Surrogate-model predictions

| crystal | system | method | remark | result |
|---|---|---|---|---|
| wurtzite GaN | Zn on Ga's site next to interstitial Fe | ML-predicted HSE06 | shallow levels aren't counted | +1/0 level relative to the VBM 1.54 eV |
| wurtzite ZnO | zinc vacancy beside iron replacing a zinc atom | estimated HSE06 | shallow levels aren't counted | ε(0/-1) − E_V 1.05 eV |